Estimates for ideal, clean interfaces

With estimated r²SCAN+rVV10, we obtain for the cubic scandium dodecaboride (110)/Chevrel-phase Mo3Te4 (01-12) interface a work of separation of 1.38 J/m².

Calculations on the fcc palladium (100)/spinel magnesium indium sulfide (100) interface with estimated r²SCAN+rVV10 (remark: this method failed a lab check: work of separation) yield a work of separation of 2.07 J/m².

Calculations on the tetragonal tungsten disilicide (110)/tetragonal Nb3B2 (110) interface with estimated r²SCAN+rVV10 yield a work of separation of 4.56 J/m².

With estimated r²SCAN+rVV10, we obtain for the hexagonal tantalum disilicide (10-10)/hexagonal ruthenium (10-11) interface a work of separation of 5.02 J/m².

With estimated r²SCAN+rVV10, we obtain for the hexagonal tantalum disilicide (10-10)/B2 TbMg (110) interface a work of separation of 2.77 J/m².

With estimated r²SCAN+rVV10, we obtain for the cubic LaPd3 (110)/cuprite cuprous oxide (110) interface (remark: this method failed a lab check: work of separation) a work of separation of 2.89 J/m².

With estimated r²SCAN+rVV10, we obtain for carbon (110) (diamond structure) with a zinc (0001) overlayer (remark: this method failed its lab check) a work of separation of 2.5 J/m².

With estimated r²SCAN+rVV10, we obtain for the orthorhombic ruthenium diboride (001)/zircon-type hafnium silicate (110) interface (remark: this method failed a lab check: work of separation) a work of separation of 1.47 J/m².